Approximate values: calculated results with some random noise added.

Estimated association energy for Al(Mg) (q = +1) + V(Mg) (q = 0) -> (Al(Mg)-V(Mg)) (q = +1) (energy released on pairing) for a complex of Al at the Mg position and a Mg vacancy in B1 magnesium oxide (approximate HSE06): about 0.11 eV.
Here the association energy for Na(Cd) (q = -1) + V(Cd) (q = -2) -> (Na(Cd)-V(Cd)) (q = -3) (energy released on pairing) for a complex of Na at the Cd position and a Cd vacancy in sphalerite-type cadmium telluride is given by approximate HSE06 as about -0.35 eV.
In the case of a complex of Si at the In position and Zr at the In position in bixbyite indium oxide (Ia-3, #206), the association energy for Si(In) (q = +1) + Zr(In) (q = +1) -> (Si(In)-Zr(In)) (q = +2) (energy released on pairing) from approximate PBE0 is 0.1 eV.
Approximate r2SCAN | a complex of Cl at the O position and an interstitial H atom in monoclinic zirconia (P21/c, #14) | association energy for Cl(O) (q = 0) + H(i) (q = -1) -> (Cl(O)-H(i)) (q = -1) (energy released on pairing) | about 0.16 eV
The short answer is that the approximate HSE06 association energy for N(O) (q = 0) + V(Y) (q = 0) -> (N(O)-V(Y)) (q = 0) (energy released on pairing) for N on O's site next to a vacancy of Y in cubic Y2O3 (Ia-3) is about 4.4 eV.
For a system consisting of a complex of a Hf vacancy and an interstitial Li atom in monoclinic hafnium oxide (remark: the host may rearrange around v_Hf(-2)), the approximate HSE06 association energy for V(Hf) (q = -2) + Li(i) (q = +1) -> (V(Hf)-Li(i)) (q = -1) (energy released on pairing) is about 2.71 eV.
Approximate PBE0 | a complex of C at the Al position and an interstitial H atom in alpha-alumina (remark: C_Al–H_i(-4) can rearrange into a lower defect; some electrons of C_Al–H_i(-4) may be the host's own; C_Al–H_i(-4) may not be converged; the host may rearrange around C_Al(-3)) | association energy for C(Al) (q = -3) + H(i) (q = -1) -> (C(Al)-H(i)) (q = -4) (energy released on pairing) | 1.7 eV
Modelling a complex of an As substitutional and a S substitutional in diamond (carbon) with approximate r2SCAN, one finds that the association energy for As(C) (q = +1) + S(C) (q = +1) -> (As(C)-S(C)) (q = +2) (energy released on pairing) is -1.9 eV.
Here the association energy for Se(As) (q = +1) + Se(As) (q = +1) -> (Se(As)-Se(As)) (q = +2) (energy released on pairing) for Se on As's site next to Se on As's site in zinc-blende GaAs (F-43m) is given by approximate r2SCAN as about -0.24 eV.
According to approximate HSE06, the association energy for Si(C) (q = +1) + vanadium(Si) (q = +1) + h⁺ -> (Si(C)-vanadium(Si)) (q = +3) (energy released on pairing) for a complex of a Si-on-C antisite defect and vanadium at the Si position in 4H-silicon carbide equals 1.6 eV.
In the case of a complex of S at the N position and a Ga vacancy in alpha-gallium nitride (remark: S_N–v_Ga can rearrange into a lower defect), the association energy for S(N) (q = +1) + V(Ga) (q = -3) -> (S(N)-V(Ga)) (q = -2) (energy released on pairing) from approximate HSE06 is about 2.96 eV.
Note on a complex of B at the Ga position and Ca at the Ga position in wurtzite gallium nitride: association energy for Fermi energy at mid-gap (energy released on pairing) with approximate HSE06 is about 0.17 eV.
For a complex of Cu at the Ga position and Se at the As position in ZB gallium arsenide, the association energy for Fermi energy at the conduction band edge (energy released on pairing) at the approximate HSE06 level of theory is 0.87 eV.
